Machine-learning estimates, not calculations

4H SiC (0001)A covered by Rb2Te (111) (Fm-3m) | surrogate r2SCAN+rVV10 | work of separation 1.19 J/m²
InGaN2 (010) (Pmc21) [wurtzite (10-10)] covered by Pa (110) (I4/mmm) | surrogate r2SCAN+rVV10 (remark: this method failed a lab check: work of separation) | work of separation 3.89 J/m²
Be (10-11) (P63/mmc) covered by Sr (10-11) (P63/mmc) | surrogate r2SCAN+rVV10 | work of separation 1.8 J/m²
CuInSe2 (101) (I-42d) covered by CuSe2 (010) (Pnnm) | surrogate r2SCAN+rVV10 (remark: this method failed a lab check: work of separation) | work of separation 0.3 J/m²
Ta5B6 (010) (Cmmm) covered by MnIr (112) (P4/mmm) | surrogate r2SCAN+rVV10 | work of separation 4.81 J/m²
Nb2C (201) (Pnma) covered by ErSb (100) (Fm-3m) | surrogate r2SCAN+rVV10 | work of separation 2.37 J/m²
CsICl2 (01-12) (R-3m) covered by MgF2 (101) (P42/mnm) | surrogate r2SCAN+rVV10 | work of separation 0.27 J/m²
BaMg2P2 (0001) (P-3m1) covered by In (101) (I4/mmm) | surrogate r2SCAN+rVV10 (remark: this method failed a lab check: work of separation) | work of separation 0.79 J/m²